Machine-learning estimates, not calculations

Within ML-HSE06, As on Si's site next to interstitial Mn in silicon is found to have an association energy for As_Si(+1) + Mn_i(+1) → As_Si–Mn_i(+2) of -0.3 eV.
Within ML-HSE06, an interstitial Be atom adjacent to one Co atom in an interstitial position in wurtzite ZnO (space group P63mc) is found to have a pair binding energy (Be_i(+2) + Co_i(+1) → Be_i–Co_i(+3)) of -0.89 eV.